# Output of a DFT surrogate (not first-principles results)

When ordered Mg$_{0.75}$Zn$_{0.25}$F$_2$ (space group Pbcn, No. 60) is calculated with ML-r2SCAN meta-GGA, the CBM effective mass is 0.55 mₑ.
We ran ML-r2SCAN meta-GGA on Ni4Ta2O9 (space group P-3c1) and found that its CBM effective mass is 7.7 mₑ.
We ran ML-r2SCAN+rVV10 on Ga$_6$H$_9$N$_3$S (space group P$\bar{1}$, No. 2) and found that its CBM effective mass is 0.60 mₑ.
When TlSrCl$_3$ (space group R$\bar{3}$, No. 148) is calculated with ML-r2SCAN+rVV10, the CBM effective mass is 0.86 mₑ.
When Ba$_7$B$_4$O$_{13}$ (space group C2/c, No. 15) is calculated with ML-r2SCAN+rVV10, the CBM effective mass is 0.99 mₑ.
When BaSrCaBr$_6$ (space group P$\bar{3}$1c, No. 163) is calculated with ML-r2SCAN+rVV10, the CBM effective mass is 0.45 mₑ.
When Ba$_3$Sc$_2$NpO$_9$ (space group P$\bar{3}$m1, No. 164) is calculated with ML-r2SCAN meta-GGA, the CBM effective mass is 24.1 mₑ.
We ran ML-r2SCAN meta-GGA on LaCaNO (space group R-3m) and found that its CBM effective mass is 0.66 mₑ.
When Gd$_2$Zn$_2$O$_5$ (space group Cm, No. 8) is calculated with ML-r2SCAN meta-GGA, the CBM effective mass is 0.44 mₑ.
When BeZn$_2$N$_2$ (space group P$\bar{3}$m1, No. 164) is calculated with ML-r2SCAN meta-GGA, the CBM effective mass is 0.181 mₑ.
We ran ML-r2SCAN+U on Co(SO4)2 (space group P1) and found that its CBM effective mass is 15.4 mₑ.
We ran ML-r2SCAN+rVV10 on FrCaBiCl$_6$ (space group P312, No. 149) and found that its CBM effective mass is 1.61 mₑ.